Machine-learning estimates, not calculations

Within ML-hybrid DFT (HSE06), the complex formed by a Li atom occupying an In lattice site and a Mo atom occupying an In lattice site (Li_In–Mo_In) in bixbyite indium oxide (Ia-3, no. 206) is found to have a binding energy of the complex (Li_In⁻² + Mo_In⁺³ ⇌ (Li_In-Mo_In)⁺¹, energy cost of separating the pair) of 2.64 eV.
Sb on W's site next to a vacancy of W in 2H-WSe2 (P63/mmc) was studied in ML-predicted hybrid DFT (HSE06), where its binding energy of the complex (EF at the CBM, energy cost of separating the pair) equals -0.41 eV.
A vacancy of Ga next to interstitial Co in beta-Ga2O3 (C2/m) was studied in surrogate hybrid DFT (HSE06), where its binding energy of the complex (neutral defects, energy cost of separating the pair) equals 7.1 eV.
The complex formed by a Lu atom occupying a Hf lattice site and a Mo atom occupying a Hf lattice site (Lu_Hf–Mo_Hf) in monoclinic hafnium oxide (P21/c, no. 14) was studied in surrogate hybrid DFT (HSE06), where its binding energy of the complex (Lu_Hf⁻¹ + Mo_Hf⁺² ⇌ (Lu_Hf-Mo_Hf)⁺¹, energy cost of separating the pair) equals 0.55 eV.
Within ML-hybrid DFT (HSE06), Li on Cu's site next to interstitial Cl in Cu2O (Pn-3m) (remark: shallow levels aren't counted) is found to have a donor level (+1/0) above Ev of 0.8 eV.
Within ML-hybrid DFT (HSE06), the complex formed by a Sn atom occupying a Si lattice site and a Te atom occupying an O lattice site (Sn_Si–Te_O) in alpha-quartz silica (P3221, no. 154) is found to have a binding energy of the complex (EF at the CBM, energy cost of separating the pair) of 0.96 eV.
The complex formed by an Y atom occupying a Zr lattice site and a missing Zr atom (Y_Zr–v_Zr) in monoclinic zirconia (P21/c, no. 14) was studied in ML-hybrid DFT (HSE06), where its binding energy of the complex (Y_Zr⁻¹ + v_Zr⁻⁴ ⇌ (Y_Zr-v_Zr)⁻⁵, energy cost of separating the pair) equals -0.5 eV.
Ti on Mo's site next to interstitial Li in 2H-MoS2 (P63/mmc) was studied in surrogate hybrid DFT (HSE06) (remark: shallow levels aren't counted), where its acceptor level (0/−1) above Ev equals 0.19 eV.